According to ML-r²SCAN, amorphous SiO2/HfO2 with an oxide layer of 75% Ge and 25% W (remark: a learned potential made the glass; this method failed a lab check; the HfO2 is largely crystalline) has a threshold-voltage change (ΔVTH) of -0.161 V.

According to ML-r²SCAN, amorphous SiO2/HfO2 with an oxide layer of 75% Li and 25% Nb (remark: a learned potential made the glass; this method failed a lab check; the HfO2 is largely crystalline) has a threshold-voltage change (ΔVTH) of -0.805 V.

At the ML-r²SCAN level, amorphous SiO2/HfO2 with an oxide layer of Ce, at 3.6×10¹⁴ cations/cm² (remark: a learned potential made the glass; this method failed a lab check; the HfO2 is largely crystalline) shows a threshold-voltage change (ΔVTH) of -0.486 V.

At the ML-r²SCAN level, a stack with a mixed oxide of barium (75%) and lutetium (25%) between amorphous SiO2 and amorphous HfO2 (remark: a learned potential made the glass; this method failed a lab check; the HfO2 is largely crystalline) shows a threshold-voltage change (ΔVTH) of -1.128 V.

According to ML-r²SCAN, a stack with a mixed oxide of cesium (75%) and yttrium (25%) between amorphous SiO2 and amorphous HfO2 (remark: a learned potential made the glass; this method failed a lab check; the HfO2 is largely crystalline) has a threshold-voltage change (ΔVTH) of -1.790 V.

According to ML-r²SCAN, a stack with a mixed oxide of lutetium (50%) and zirconium (50%) between amorphous SiO2 and amorphous HfO2 (remark: a learned potential made the glass; this method failed a lab check; the HfO2 is largely crystalline) has a threshold-voltage change (ΔVTH) of -0.143 V.

At the ML-r²SCAN level, a stack with a mixed oxide of terbium (75%) and lanthanum (25%) between amorphous SiO2 and amorphous HfO2 (remark: a learned potential made the glass; this method failed a lab check; the HfO2 is largely crystalline) shows a threshold-voltage change (ΔVTH) of -0.477 V.

According to ML-r²SCAN, a stack with a mixed oxide of ytterbium (75%) and dysprosium (25%) between amorphous SiO2 and amorphous HfO2 (remark: a learned potential made the glass; this method failed a lab check; the HfO2 is largely crystalline) has a threshold-voltage change (ΔVTH) of -0.300 V.

At the ML-r²SCAN level, a stack with a mixed oxide of gallium (50%) and indium (50%) between amorphous SiO2 and amorphous HfO2 (remark: a learned potential made the glass; this method failed a lab check; the HfO2 is largely crystalline) shows a threshold-voltage change (ΔVTH) of -0.037 V.

At the ML-r²SCAN level, the a-SiO2/tantalum oxide/a-HfO2 heterostructure with an interlayer cation sheet density of 3.6×10¹⁴ cm⁻² (remark: a learned potential made the glass; this method failed a lab check; the HfO2 is largely crystalline) shows a threshold-voltage change (ΔVTH) of -0.220 V.

According to ML-r²SCAN, a stack with a mixed oxide of aluminum (75%) and tantalum (25%) between amorphous SiO2 and amorphous HfO2 (remark: a learned potential made the glass; this method failed a lab check; the HfO2 is largely crystalline) has a threshold-voltage change (ΔVTH) of 0.147 V.

At the ML-r²SCAN level, a stack with a mixed oxide of boron (50%) and indium (50%) between amorphous SiO2 and amorphous HfO2 (remark: a learned potential made the glass; this method failed a lab check; the HfO2 is largely crystalline) shows a threshold-voltage change (ΔVTH) of -0.122 V.

According to ML-r²SCAN, amorphous SiO2/HfO2 with an oxide layer of 75% Ta and 25% Li (remark: a learned potential made the glass; this method failed a lab check; the HfO2 is largely crystalline) has a threshold-voltage change (ΔVTH) of -0.488 V.

According to ML-r²SCAN, a stack with a mixed oxide of gadolinium (50%) and niobium (50%) between amorphous SiO2 and amorphous HfO2 (remark: a learned potential made the glass; this method failed a lab check; the HfO2 is largely crystalline) has a threshold-voltage change (ΔVTH) of -0.208 V.

According to ML-r²SCAN, a stack with a mixed oxide of actinium (75%) and indium (25%) between amorphous SiO2 and amorphous HfO2 (remark: a learned potential made the glass; this method failed a lab check; the HfO2 is largely crystalline) has a threshold-voltage change (ΔVTH) of -0.548 V.

According to ML-r²SCAN, a stack with a mixed oxide of tantalum (75%) and beryllium (25%) between amorphous SiO2 and amorphous HfO2 (remark: a learned potential made the glass; this method failed a lab check; the HfO2 is largely crystalline) has a threshold-voltage change (ΔVTH) of -0.067 V.